Machine-learning estimates, not calculations

Crystal	Theory	Remark	Work of separation [J m-2]
CuAl2(211) deposited on PrHg(100)	estimated r2SCAN+rVV10	-	2.52
Pt(111) deposited on ZnGa2Se4(100)	estimated r2SCAN+rVV10	this method failed a lab check: work of separation	1.56
cubic HfO2(111) deposited on Ba2PCl(0001)	estimated r2SCAN+rVV10	-	0.38
Ba3As2O8(01-12) deposited on LaCuOS(102)	estimated r2SCAN+rVV10	-	1